# Estimates from a network trained on simulations for possibly hypothetical materials

ML-HSE06 gives orthorhombic calcium hafnium oxide Ca2HfO4 (space group Pbca, No. 61) a predicted band gap of 5.97 eV.
ML-HSE06 predicts that BaCo2Sn2 (space group I4/mmm) has a predicted band gap of 0.00 eV.
ML-HSE06 predicts that NbAl9TlIr3WO24 (space group P-1) has a predicted band gap of 1.71 eV.
ML-HSE06 predicts that monoclinic potassium lanthanum niobium telluride K8La14Nb5Te29 (space group C2/m, No. 12) has a predicted band gap of 0.45 eV.